Estimated by a model fitted to DFT

β-gallium(III) oxide, Sb on the Ga site complexed with interstitial O (Sb_Ga–Oᵢ) | estimated DFT-HSE06 | binding energy ((Sb_Ga–Oᵢ)⁰ formed from Sb_Ga⁺² + Oᵢ⁻², energy released on pairing): 2.29 eV